Neural-network predictions for materials that may not exist (not first-principles results)

Compound  Space group  Case  Functional  Remark  Result
PtTi2  No. 225  interchange of one Pt atom and one Ti atom, charge: 0  ML-r2SCAN meta-GGA  -  energy to exchange two nearby atoms 2.34 eV
amorphous B80Al20 oxide  -  -  ML-r2SCAN+rVV10  a learned potential made the glass  density 2.05 g/cm³
Ac3InSb2Se4  No. 71  -  ML-r2SCAN meta-GGA  -  phonon-limited resistivity at 300 K 40.6 μΩ cm
AlAs0.6875P0.3125/Al0.25Ga0.75As on GaP(001)  -  -  ML-HSE06 with spin–orbit coupling  this method failed a lab check  electron barrier from the first layer into the second 0.47 eV
Al0.5Ga0.5Sb/Cd0.125Mg0.875Se heterostructure, pseudomorphic on GaAs(110)  -  -  ML-HSE06 with spin–orbit coupling  this method failed a lab check  hole barrier from the first layer into the second 2.51 eV
amorphous Zr0.9Y0.08Ti0.02Ox  -  -  ML-r2SCAN+rVV10  a learned potential made the glass  Young's modulus 139 GPa
β-Al0.25In0.25Ga1.5O3/β-Al1.5Ga0.5O3 heterostructure, pseudomorphic on β-Al0.5In0.25Ga1.25O3(001)  -  -  an ML model of a dielectric-dependent hybrid with spin–orbit coupling  this method failed a lab check  electron barrier from the first layer into the second 1.21 eV
PdH on diamond(110)  -  -  ML-r2SCAN with HSE06 band edges  this method failed a lab check  electron barrier 4.17 eV